compound, space group, system, theory, remark, result
CeTl₃F₆, "C2/m, monoclinic", -, ML-r2SCAN+U, -, CBM effective mass 0.64 m0
beta-Ag₂Se(001) surface, -, -, ML-r2SCAN+rVV10, -, vacuum work function 5.28 eV
BaSn₀.₂₅Ti₀.₇₅O₃/KTa₀.₅Nb₀.₅O₃ heterojunction grown on PbSnO₃(001), -, -, an ML model of a dielectric-dependent hybrid + SOC, this method failed a lab check, valence band offset ΔEv (positive if lower in KTa₀.₅Nb₀.₅O₃) -0.12 eV
As, R-3m, dilute Mn solute, ML-r2SCAN+rVV10, -, enthalpy of dissolution of the solute from its elemental form 0.26 eV